ML-r2SCAN with HSE06 band edges gives the point defect Sn(Bi) in Bi2DyO4I (space group P4/mmm, no. 123) (remark: further charges may be stable; 4f levels left out) a (0/1-) charge transition level above the VBM of 1.25 eV.

ML-r2SCAN+D3 gives a-Al0.17B0.12Te0.28S0.43 (remark: a learned potential made the glass) an estimated band gap excluding tail states of 1.46 eV.

ML-HSE06 + SOC gives the interface of In0.3125Ga0.6875As with InP, coherently strained to (001)-oriented GaSb (remark: this method failed a lab check) a conduction band offset E_c(InP) − E_c(In0.3125Ga0.6875As) of 0.39 eV.

ML-r2SCAN with HSE06 band edges predicts that a WRh3/InAlP2 (001) Schottky contact (remark: this method failed a lab check) has a barrier height Φ_Bn of 1.14 eV.

ML-r2SCAN meta-GGA gives antiperovskite Cr3AsN an unscreened plasma frequency of 2.41 eV.

ML-r2SCAN meta-GGA gives the (10-2) surface of AgInSe2 (space group Pc) an E_ad of S using r²SCAN of 0.67 eV.

ML-r2SCAN+rVV10 predicts that a-La0.67Si0.33O1.67 (remark: a learned potential made the glass) has a mass per unit volume of 5.32 g/cm^3.

ML-HSE06 + SOC predicts that the interface of In0.3125Al0.6875As with MgSe0.75Te0.25, coherently strained to (001)-oriented ZnTe (remark: this method failed a lab check) has a valence band offset E_v(In0.3125Al0.6875As) − E_v(MgSe0.75Te0.25) of 1.11 eV.

ML-HSE06 hybrid DFT gives MgYZnSi (space group F-43m) an estimated bandgap of 0.00 eV.

ML-r2SCAN meta-GGA predicts that the (100) facet of InAlSc (space group Pnma, no. 62) has a r2SCAN-calculated adsorption energy E_ads for CO of -1.72 eV.

ML-HSE06 hybrid DFT predicts that K2Si5PdSe6S6 (space group P-1, no. 2) has an estimated bandgap of 2.62 eV.

ML-r2SCAN+rVV10 predicts that the cubic TiW (110) [bcc (110)]/cubic InAs (110) interface (remark: this method failed a lab check) has an interfacial work of separation of 2.61 J/m².

ML-r2SCAN+rVV10 gives amorphous aluminum silicon barium oxynitride (Si/(Al+Si+Ba) = 0.43, Ba/(Al+Si+Ba) = 0.05, N/(N+O) = 0.2) (remark: a learned potential made the glass) an E of 124 GPa.

ML-r2SCAN+rVV10 gives Cu2SrSiSe4 (space group C2221, no. 20) an estimated bandgap of 1.11 eV.

an ML model of the study of a defect (r2SCAN, against HSE06's band edges, with one trapped carrier's self-interaction removed) predicts that the point defect Sc(Si) in silicon carbide (space group P63mc, no. 186) (remark: further charges may be stable) has an energy of formation of the defect with the Fermi energy at the gap centre, in the growth limit that favours it of 2.67 eV.

ML-r2SCAN+rVV10 gives PtSe2 monolayer in contact with TaC (100) an unrelaxed W_sep of 1.10 J/m².

ML-r2SCAN meta-GGA predicts that PtZrO4 (space group P21) has a direction-averaged coefficient of linear thermal expansion (CLTE) at 300 K of 4.3 ×10⁻⁶ K⁻¹.

ML-r2SCAN meta-GGA gives the (112) surface of Ba6Zn2In (space group Immm) a work function of 2.40 eV.

ML-r2SCAN meta-GGA predicts that Al8AgPd2 (space group P4/mmm, no. 123) has an E_form of -0.33 eV atom⁻¹.

ML-r2SCAN+rVV10 with HSE06 band edges gives α-Pa (110) on top of rhombohedral TiNb3O6 (10-11) (remark: this method failed a lab check) a barrier height Φ_Bn of 0.42 eV.

an ML model of a learned potential gives a-Ge0.06Te0.23S0.71 a density (d) of 3.19 g/cm^3.

ML-r2SCAN meta-GGA predicts that MoHoC2 (space group Cmcm, no. 63) has an unscreened plasma frequency of 3.89 eV.

ML-r2SCAN+rVV10 gives YSbSe4 (space group Cc, no. 9) (temperature: 300) a directionally averaged lattice thermal conductivity κ_l at 300 K for a monoisotopic composition (Peierls–Boltzmann equation, r2SCAN) of 1.17 W/(m·K).

ML-r2SCAN+rVV10 predicts that MoSe2 monolayer in contact with NbN (100) has an unrelaxed W_sep of 1.05 J/m².

ML-r2SCAN with HSE06's shift predicts that a-Fe0.06Si0.17Te0.44Se0.33 (remark: a learned potential made the glass; this method failed a lab check) has an estimated Tauc-plot optical bandgap of 0.97 eV.

ML-r2SCAN meta-GGA gives the (010) facet of AuSc2S (space group Cmcm, no. 63) a work function of 3.09 eV.

ML-r2SCAN meta-GGA predicts that Dy3U (space group P41, no. 76) has an E_form of 0.06 eV atom⁻¹.

ML-r2SCAN meta-GGA predicts that a Ni5Ga3/BeTe (001) Schottky contact has an interface energy per unit area of 1.20 J/m².

ML-r2SCAN+U and HSE06 gives MgFeC2O6 (space group P-1, no. 2) an optical dielectric constant of 2.90.

ML-r2SCAN meta-GGA gives a-SiO2/(Th,V)O_x/a-HfO2 (Th:V = 50:50 in the interlayer) (remark: a learned potential made the glass; this method failed a lab check; the HfO2 is largely crystalline) a ΔV_T of -0.266 V.

ML-r2SCAN+rVV10 predicts that 2L-VTiSe4 (remark: this method failed a lab check) has a work of adhesion of 0.348 J/m².

ML-r2SCAN+D4 predicts that the (010) facet of NbPo5 (space group Cmcm, no. 63) has a work function of 4.10 eV.